README: all listed values are machine-learned estimates of what the stated method would give and should not be cited as calculations or measurements. Some random noise has been added.

The entry for the N_Ge substitutional defect at the interface of Ge(100) with an overlayer of Y3Si5 (remark: an idealized interface) records the surrogate DFT (r2SCAN) dopant segregation energy as about -2.7 eV.
Surrogate hybrid DFT (HSE06) | the vacancy-As pair (VSb–AsGa) in zinc-blende gallium antimonide (F4̄3m, #216) | binding energy (positive if they attract) (between neutral defects) | about 1.9 eV
System: a defect pair of a Mo substitutional and a Be substitutional (Mo_Ge–Be_Ge) in diamond-cubic germanium; functional: surrogate hybrid DFT (HSE06); binding energy (energy released on pairing) for neutral pair from neutral constituents: 0.4 eV.
The surrogate r2SCAN+rVV10 value of the relaxed work of separation for a layer of Mo(110) on a substrate of W2C(111) with a sheet density of 1.2e15 N atoms per cm² sandwiched between them (remark: this method has passed no lab check, and failed one on pairs that react) is about 3.7 J/m².
For a single Ni interstitial attached to the dopant-decorated vacancy As2V in diamond-cubic germanium, surrogate hybrid DFT (HSE06) gives the sequential binding energy (energy with which the preformed neutral cluster holds one further neutral interstitial) as 3.1 eV.
The entry for Se on O's site next to interstitial Pd in cubic Sc2O3 (Ia-3) records the surrogate hybrid DFT (HSE06) binding energy for neutral defects (positive if bound) as about 0.9 eV.
